Values estimated by a neural network for materials that may not exist.

1. Hf2SnWN2O13 (P1): ML-r2SCAN lattice contribution to the permittivity ε_latt 7.1
2. Mg2MnO4 (Pnma): ML-r2SCAN lattice contribution to the permittivity ε_latt 6.3
3. KBiW2O8 (P-3m1): ML-r2SCAN lattice contribution to the permittivity ε_latt 8.5
4. Ba4TeS3 (R-3m): ML-r²SCAN and r²SCAN+rVV10 lattice contribution to the permittivity ε_latt 8.1
5. AlVInO5 (P1): ML-r2SCAN lattice contribution to the permittivity ε_latt 12.3
6. lutetium niobate (C2/c): ML-PBEsol lattice contribution to the permittivity ε_latt 15.5
7. lanthanum dysprosium oxide (Pnma): ML-r2SCAN lattice contribution to the permittivity ε_latt 30.4
8. BaGa2Se2S2 (Cccm): ML-r²SCAN and r²SCAN+rVV10 lattice contribution to the permittivity ε_latt 3.77